A fitted model's guesses for possibly hypothetical materials (not first-principles results):

Calculations on W at the P position (W<sub>P</sub>) in BCa<sub>3</sub>Cd<sub>6</sub>O<sub>19</sub>P<sub>5</sub> (P-1) with ML-DD-RSH-CAM (remark: further charges may be stable) yield a transition level above valence band (+1/0) of 2.48 eV.
With ML-HSE06 + SOC, we obtain for Al0.875Ga0.125Sb/In0.9375Ga0.0625As on Al0.875Ga0.125Sb(110) (remark: this method failed a lab check) a hole barrier from the first layer into the second of 0.18 eV.
Calculations on a neutral Sr vacancy in Sr4Te3O (I41) (Sr-rich) with ML-r2SCAN+rVV10 yield a defect formation energy of 5.92 eV.
Calculations on Pr on Cd's site in CsHoCdTe3 (Cmcm) with ML-DFT-HSE06 (remark: further charges may be stable; 4f levels left out) yield a transition level above valence band (0/-1) of 2.04 eV.